A fitted model's guesses (not calculations):

tetragonal Ca2CdHgS4 (I-42m)
functional: ML-r2SCAN meta-GGA
remark: without LO-TO splitting
highest optical phonon frequency at Γ: 312 cm⁻¹

cubic TiSi (F-43m)
functional: ML-HSE06+D3
remark: without LO-TO splitting
highest optical phonon frequency at Γ: 377 cm⁻¹

RuAlS2 (I212121)
functional: ML-r2SCAN meta-GGA
remark: without LO-TO splitting
highest optical phonon frequency at Γ: 483 cm⁻¹

monoclinic Na2CdBr2Cl2 (P2_1)
functional: ML-r²SCAN+U
remark: without LO-TO splitting
highest optical phonon frequency at Γ: 244 cm⁻¹

Ca8LaMg3Au8 (Immm)
functional: ML-r2SCAN meta-GGA
remark: without LO-TO splitting
highest optical phonon frequency at Γ: 235 cm⁻¹

rhombohedral La6AsO12 (R-3)
functional: ML-r2SCAN meta-GGA
remark: without LO-TO splitting
highest optical phonon frequency at Γ: 623 cm⁻¹

trigonal Zr2SiW3O12 (P312)
functional: ML-r2SCAN meta-GGA
remark: without LO-TO splitting
highest optical phonon frequency at Γ: 870 cm⁻¹

trigonal LiScMo2O8 (P-3m1)
functional: ML-PBEsol+U
remark: without LO-TO splitting
highest optical phonon frequency at Γ: 978 cm⁻¹

monoclinic C5H9NO (P2_1/c)
functional: ML-r2SCAN meta-GGA
remark: without LO-TO splitting
highest optical phonon frequency at Γ: 3180 cm⁻¹

Gd3AlGe4O14 (C2/m)
functional: ML-r2SCAN meta-GGA
remark: without LO-TO splitting
highest optical phonon frequency at Γ: 815 cm⁻¹

monoclinic CsSbSe2 (P2_1/c)
functional: ML-r2SCAN meta-GGA
remark: without LO-TO splitting
highest optical phonon frequency at Γ: 229 cm⁻¹

monoclinic Li3Sr2NbN4 (C2/c)
functional: ML-HSE06 hybrid DFT
remark: without LO-TO splitting
highest optical phonon frequency at Γ: 844 cm⁻¹

triclinic CoTa2Se6 (P-1)
functional: ML-r2SCAN meta-GGA
remark: without LO-TO splitting
highest optical phonon frequency at Γ: 279 cm⁻¹

tetragonal Y2ReO5 (P4/n)
functional: ML-r2SCAN meta-GGA
remark: without LO-TO splitting
highest optical phonon frequency at Γ: 801 cm⁻¹

rhombohedral Rb2TlNiF6 (R-3)
functional: ML-r²SCAN+U+rVV10
remark: without LO-TO splitting
highest optical phonon frequency at Γ: 467 cm⁻¹

YHf2Pd9 (P4/mmm)
functional: ML-r2SCAN meta-GGA
remark: without LO-TO splitting
highest optical phonon frequency at Γ: 219 cm⁻¹

AgMnPdO4 (Imma)
functional: ML-r²SCAN+U
remark: without LO-TO splitting
highest optical phonon frequency at Γ: 609 cm⁻¹

rhombohedral Nd2Gd3B3O12 (R-3m)
functional: ML-r²SCANh
remark: without LO-TO splitting
highest optical phonon frequency at Γ: 1181 cm⁻¹

hexagonal K4BaGe3O9 (P6_3/mmc)
functional: ML-r²SCAN+U
remark: without LO-TO splitting
highest optical phonon frequency at Γ: 877 cm⁻¹

Mg3ZnON2 (P4/mmm)
functional: ML-r2SCAN meta-GGA
remark: without LO-TO splitting
highest optical phonon frequency at Γ: 680 cm⁻¹

trigonal Ac2LiMnSe5 (P3)
functional: ML-r²SCAN+rVV10
remark: without LO-TO splitting
highest optical phonon frequency at Γ: 306 cm⁻¹

Ra2B8P4Pt2O17 (C2/m)
functional: ML-r2SCAN meta-GGA
remark: without LO-TO splitting
highest optical phonon frequency at Γ: 1566 cm⁻¹

cubic Cs3TaSe4 (P-43m)
functional: ML-HSEsol
remark: without LO-TO splitting
highest optical phonon frequency at Γ: 281 cm⁻¹

monoclinic ScSbO4 (P2/c)
functional: ML-HSE06 hybrid DFT
remark: without LO-TO splitting
highest optical phonon frequency at Γ: 773 cm⁻¹

In3Ga9Si8Ag4Te8 (P-4m2)
functional: ML-HSEsol
remark: without LO-TO splitting
highest optical phonon frequency at Γ: 415 cm⁻¹

tetragonal Ti2Si (I4/mcm)
functional: ML-r2SCAN meta-GGA
remark: without LO-TO splitting
highest optical phonon frequency at Γ: 442 cm⁻¹

Zn2GeO4 (Fd-3m)
functional: ML-r2SCAN meta-GGA
remark: without LO-TO splitting
highest optical phonon frequency at Γ: 756 cm⁻¹

BaBe2MnF8 (C2/m)
functional: ML-r²SCAN+U
remark: without LO-TO splitting
highest optical phonon frequency at Γ: 861 cm⁻¹

tetragonal Cd3BeS4 (I-42m)
functional: ML-r²SCAN+rVV10
remark: without LO-TO splitting
highest optical phonon frequency at Γ: 486 cm⁻¹

monoclinic YNbO4 (C2/c)
functional: ML-r2SCAN meta-GGA
remark: without LO-TO splitting
highest optical phonon frequency at Γ: 804 cm⁻¹

TlSc3O5 (Cmcm)
functional: ML-B3LYP
remark: without LO-TO splitting
highest optical phonon frequency at Γ: 711 cm⁻¹

tetragonal SbO(PO4) (P4/nmm)
functional: ML-HSE06 hybrid DFT
remark: without LO-TO splitting
highest optical phonon frequency at Γ: 1189 cm⁻¹